Bi (0001) on a LiYF4 (101) substrate; ML-r²SCAN+rVV10 (remark: this method failed a lab check); work of separation (WoS): 0.20 J m⁻²
AlSnSbO6 (space group P-31c), (10-10) surface; ML-RPBE; H adsorption energy (RPBE): -0.79 eV
NiCrO4 (space group P2/c), (101) surface; ML-r²SCAN; γ_surf: 0.73 J m⁻²
Zn9Hg4Te2Pd6 (space group R-3); ML-r²SCAN (remark: without LO-TO splitting); top zone-centre optical mode: 206 1/cm
hexagonal Dy3Cd3Ge3Mo10W4 (space group P-62m); ML-r²SCAN (remark: 4f levels left out); predicted energy band gap: 0.00 eV
triclinic MgBe2Sn3AsP5 (space group P1), (001) facet; an ML model of the study of adsorption in HSE06 (starting from r²SCAN's structures); hybrid-DFT (HSE06) adsorption energy for *O: -0.09 eV
Y6CoIn2 (space group Imm2), (100) surface; ML-r²SCAN+rVV10; γ_surf: 1.19 J m⁻²
AgMg (110) on a β-gallia-type Al2O3 (100) substrate; ML-r²SCAN+rVV10 (remark: this method failed a lab check); work of separation (WoS): 0.47 J m⁻²
B6As (space group Cmce); ML-r²SCAN+rVV10; shear elastic modulus: 162 GPa
a-Al2O3–TaSi interface, with 2 O/nm² at the interface; ML-r²SCAN (remark: a learned potential made the glass; this method failed a lab check); EWF: 4.45 eV
Li5CaVN4 (space group P-1); ML-HSE06; predicted energy band gap: 3.44 eV
orthorhombic Ca2Ni4In3 (space group Cmce), (021) facet; an ML model of the study of adsorption in HSE06+D4 (starting from r²SCAN's structures); S* adsorption energy ΔE_ads (hybrid DFT, HSE06+D4): -2.72 eV
Y9InCu12Si12Po (space group P3m1); ML-r²SCAN+rVV10; predicted energy band gap: 0.00 eV
Na3VS4 (space group I-42m); ML-HSE06; predicted energy band gap: 2.61 eV
Na5TeO6 (space group I-42m); ML-HSE06; predicted energy band gap: 0.31 eV
cubic LuPd3 (space group Pm-3m); ML-HSE06; predicted energy band gap: 0.00 eV